Properties predicted by machine learning for materials that may not exist (not calculations)

Hf7ZrInRe2Mo (210) (P-43m, No. 215); ML-r2SCAN; work function Φ 3.7 eV
SiO2/HfO2 (amorphous, oxide dipole layer with Po/In = 50/50); ML-r2SCAN (remark: a learned potential made the glass; this method failed a lab check; the HfO2 is largely crystalline); gate threshold voltage shift -0.59 V
C6H5F (P43212, No. 96); ML-HSE06; predicted bandgap energy 5.1 eV
Cu3Au(111) in contact with Sr-ended SrZrO3(010); ML-r2SCAN+rVV10 with HSE06 band edges; n-type barrier height 2.3 eV
As0.61Te0.35Se0.04 glass; ML-r2SCAN+D3 (remark: a learned potential made the glass); predicted band gap (tail states excluded) 1.1 eV
InxGa1−xAs (x = 0.1875)/InxAl1−xAs (x = 0.3125) heterostructure (substrate: InP(001)); ML-HSE06 with spin–orbit coupling (remark: this method failed a lab check); conduction band offset ΔEc (positive if lower in In0.1875Ga0.8125As) 0.7 eV
Cd3CoCr8F48 (P-1, No. 2); ML-r2SCAN+rVV10; predicted bandgap energy 0.2 eV
Ga2SeS4 (101) (I4/m, No. 87), from the bulk band edges; ML-HSE06; ionisation energy 6.5 eV
Hf6FeCu3P2S5 (P21/c); ML-r2SCAN; formation energy from the elements -1.2 eV atom⁻¹
Sc4BN (001) (P4122, No. 91); ML-r2SCAN; work function Φ 3.2 eV
SrAgAsO4 (Cmcm, No. 63); ML-r2SCAN; predicted bandgap energy 1.9 eV
CuRhO2(01-12) [R-3m] covered by ZnO(10-10) [P63mc]; ML-r2SCAN+rVV10 with HSE06 band edges; valence band offset ΔEv (positive if lower in CuRhO2) -1.1 eV
silver aluminum sulfide (Cc, No. 9), vacant Ag site; ML-r2SCAN with HSE06 band edges (remark: further charges may be stable); (0/-1) level relative to the valence band maximum 0.3 eV
AcCr3Ge4 (Cmmm), (131) surface; ML-PBEsol; surface energy per unit area 1.3 J/m2
TaMnAlW2O11 (P-1, No. 2); ML-HSE06; predicted bandgap energy 3.1 eV
Ca2Si3 (211) (Immm, No. 71); ML-r2SCAN; surface energy per unit area 0.7 J/m2